ML estimates for possibly hypothetical materials.

W2Cu2Fe21O32 (Cmc2_1); ML-r2SCAN+U; shear modulus of elasticity 47.7 GPa
CaCo4B (P6/mmm), (10-11) surface; ML-DFT-PBEsol; γ_surf 2.09 J/m2
amorphous Ti37Hf26Zr23Y14 oxide; ML-r2SCAN+rVV10 (remark: a learned potential made the glass); ρ 6.03 g/cm³
Tl(0001)/YF3(111); ML-r2SCAN+rVV10 with HSE06 band edges; Schottky barrier Φn 3.65 eV
tetragonal TiAlN2(001) [rock salt (100)] on a cubic Mo3Ge(110) substrate, fit 3; ML-r2SCAN+rVV10 (remark: this method failed a lab check); work per unit area to separate the interface into two free surfaces 3.63 J/m2
interface of In0.3125Ga0.6875As0.25P0.75 with GaP0.8125Sb0.1875, strained to Ge (110); ML-HSE06+SOC (remark: this method failed a lab check); conduction band step from the first layer to the second layer 0.14 eV
TiZrCa2Si2O10 (P-1), point defect Li_Ca; ML-r2SCAN with HSE06 band edges (remark: further charges may be stable); trap level Et − Ev (-/0) 1.37 eV
Bi2BaO4 (P2_1/m), at a temperature of 300 K; ML-DFT-r2SCAN; monoisotopic lattice thermal conductivity 2.02 W/m·K
Ag2Pt3Sr (P6/mmm); ML-DFT-r2SCAN; estimated band-gap energy 0.00 eV
interface of β-Al1.25In0.5Ga0.25O3 with β-Al0.5In0.25Ga1.25O3, strained to β-Al0.25Ga1.75O3 (−201); an ML model of a dielectric-dependent hybrid+SOC (remark: this method failed a lab check); valence band step from the second layer to the first layer -0.04 eV
Ag(111) on SrO-ended SrTiO3(001) (cubic perovskite structure); ML-r2SCAN+rVV10 with HSE06 band edges; Schottky barrier Φn 1.64 eV
C12H17NO4 (P-1); ML-r2SCAN+rVV10; hole effective mass 10.4 m_0
glassy Co65Fe23Hf8B4; ML-DFT-r2SCAN (remark: a learned potential made the glass); ρ 9.32 g/cm³
Pd16Ga9Al3Mn20(001) surface (P2_1/m); ML-DFT-r2SCAN; work function φ 4.44 eV
BeTl2O2 (P4_2/mbc); ML-rev-vdW-DF2; estimated band-gap energy 1.00 eV
tetragonal GeO2(100) grown on cubic ZnGa2O4(100), fit 2; ML-r2SCAN+rVV10 with HSE06 band edges; valence band step from the substrate to the film 0.37 eV